Estimated by a model fitted to DFT

{"compound": "Pm-3m YPd3(100) on Fm-3m YSb(100)", "method": "estimated r2SCAN+rVV10", "ideal work of separation [J/m^2]": 2.4}
{"compound": "Ti5Si4 (100) deposited on Pd3P2S8 (0001)", "method": "estimated r2SCAN+rVV10", "remark": "this method failed a lab check: work of separation", "ideal work of separation [J/m^2]": 1.78}
{"compound": "Be (10-10) deposited on Zr (10-11)", "method": "estimated r2SCAN+rVV10", "ideal work of separation [J/m^2]": 3.64}
{"compound": "Pd (001)/TaN (10−10) (tungsten carbide structure)", "method": "estimated r2SCAN+rVV10", "remark": "this method has passed no lab check, and failed one on pairs that react", "ideal work of separation [J/m^2]": 2.45}
{"compound": "YPd3 (100) deposited on SrTl (111)", "method": "estimated r2SCAN+rVV10", "ideal work of separation [J/m^2]": 2.52}
{"compound": "Pb (100) deposited on Ti5Si3 (10-10)", "method": "estimated r2SCAN+rVV10", "ideal work of separation [J/m^2]": 2.13}
{"compound": "Cu (100) deposited on Cu2HgSiTe4 (110)", "method": "estimated r2SCAN+rVV10", "remark": "this method failed a lab check: work of separation", "ideal work of separation [J/m^2]": 1.51}
{"compound": "Fm-3m ZrN(100) on R3m NiS(10-11)", "method": "estimated r2SCAN+rVV10", "ideal work of separation [J/m^2]": 2.06}
{"compound": "P42/nmc HfO2(100) on F-43m LuNiSb(110)", "method": "estimated r2SCAN+rVV10", "ideal work of separation [J/m^2]": 2.09}
{"compound": "I4/mmm WSi2(101) on P63/mmc Cr2AlC(10-10)", "method": "estimated r2SCAN+rVV10", "ideal work of separation [J/m^2]": 2.18}
{"compound": "FeSi (110) deposited on Li2Te (110)", "method": "estimated r2SCAN+rVV10", "ideal work of separation [J/m^2]": 1.18}
{"compound": "WC (11-20) deposited on YPt3 (111)", "method": "estimated r2SCAN+rVV10", "ideal work of separation [J/m^2]": 4.74}
{"compound": "α-W (110) deposited on CuBS2 (101)", "method": "estimated r2SCAN+rVV10", "remark": "this method failed a lab check: work of separation", "ideal work of separation [J/m^2]": 2.85}
{"compound": "Er (0001) deposited on ZrH2 (101)", "method": "estimated r2SCAN+rVV10", "ideal work of separation [J/m^2]": 2.27}
{"compound": "TbAs (100) deposited on YSe (100)", "method": "estimated r2SCAN+rVV10", "ideal work of separation [J/m^2]": 1.46}
{"compound": "P63/m Nb3S4(11-20) on P21/c MoO2(100)", "method": "estimated r2SCAN+rVV10", "ideal work of separation [J/m^2]": 0.63}
{"compound": "P-3m1 Ni2In3(10-10) on P63/m Nb3Se4(11-20)", "method": "estimated r2SCAN+rVV10", "ideal work of separation [J/m^2]": 1.23}
{"compound": "Mn3Ga (001) deposited on Ca3WO6 (010)", "method": "estimated r2SCAN+rVV10", "remark": "this method failed a lab check: work of separation", "ideal work of separation [J/m^2]": 1.65}
{"compound": "TlBr (100) deposited on Cs2S3 (010)", "method": "estimated r2SCAN+rVV10", "ideal work of separation [J/m^2]": 0.47}
{"compound": "NbB (010) deposited on InTe (111)", "method": "estimated r2SCAN+rVV10", "ideal work of separation [J/m^2]": 2.7}
{"compound": "Cd(0001) on HfN(110) (rock salt structure)", "method": "estimated r2SCAN+rVV10", "remark": "this method has passed no lab check, and failed one on pairs that react", "ideal work of separation [J/m^2]": 2.12}
{"compound": "Pb (111)/TiO2 (100) (rutile structure)", "method": "estimated r2SCAN+rVV10", "remark": "this method failed a lab check: a work of adhesion's change between two substrates", "ideal work of separation [J/m^2]": 0.47}
{"compound": "AgYTe2 (101) deposited on Ba2PbO4 (110)", "method": "estimated r2SCAN+rVV10", "ideal work of separation [J/m^2]": 1.13}
{"compound": "P4/mbm Ta3B2(100) on I-4 Ni3P(110)", "method": "estimated r2SCAN+rVV10", "ideal work of separation [J/m^2]": 4.08}